Machine-learning estimates, not calculations

formula; symmetry; system; functional; remark; result
ferroelectric orthorhombic HfO2; -; Re–W defect pair (Re_Hf–W_Hf); ML-HSE06 hybrid DFT; shallow levels aren't counted; charge-state transition level (−2/−3) under the CBM 1.09 eV
wurtzite GaN; P63mc; vacancy of N next to interstitial C; estimated HSE06 hybrid DFT; shallow levels aren't counted; charge-state transition level (0/−1) under the CBM 0.37 eV
MgO; -; As–Na defect pair (As_Mg–Na_Mg); ML-HSE06 hybrid DFT; shallow levels aren't counted; charge-state transition level (+2/+1) under the CBM 4.04 eV
AlN; -; Y–Fe defect pair (Y_Al–Fe_i); ML-estimated HSE06 hybrid DFT; shallow levels aren't counted; charge-state transition level (+1/0) under the CBM 2.26 eV
beta-Ga2O3; C2/m; vacancy–Li defect pair (Vac_Ga–Li_i); ML-predicted HSE06 hybrid DFT; shallow levels aren't counted; charge-state transition level (−1/−2) under the CBM 2.47 eV
HfSiO4; I41/amd; Al on Hf's site next to interstitial F; ML-estimated HSE06 hybrid DFT; shallow levels aren't counted; charge-state transition level (0/−1) under the CBM 5.41 eV
3C-SiC; F-43m; Al–Cr defect pair (Al_Si–Cr_i); estimated HSE06 hybrid DFT; shallow levels aren't counted; charge-state transition level (+1/0) under the CBM 0.67 eV
anatase TiO2; I41/amd; B–K defect pair (B_Ti–K_i); ML-HSE06 hybrid DFT; shallow levels aren't counted; charge-state transition level (+1/0) under the CBM 2.79 eV
GaAs; -; Li–Na defect pair (Li_Ga–Na_Ga); surrogate HSE06 hybrid DFT; shallow levels aren't counted; charge-state transition level (−2/−3) under the CBM 0.54 eV
theta-Al2O3; -; C–P defect pair (C_O–P_Al); ML-HSE06 hybrid DFT; shallow levels aren't counted; charge-state transition level (+2/+1) under the CBM 4.56 eV
InGaZnO4; P2/m; Zr–vacancy defect pair (Zr_Zn–Vac_Zn), ordered alloy; estimated HSE06 hybrid DFT; shallow levels aren't counted; charge-state transition level (+1/0) under the CBM 2.36 eV
baddeleyite (ZrO2); -; Re–O defect pair (Re_Zr–O_i); estimated HSE06 hybrid DFT; shallow levels aren't counted; charge-state transition level (+1/0) under the CBM 2.77 eV
Si; -; Au–Re defect pair (Au_Si–Re_Si); estimated HSE06 hybrid DFT; shallow levels aren't counted; charge-state transition level (+2/+1) under the CBM 0.76 eV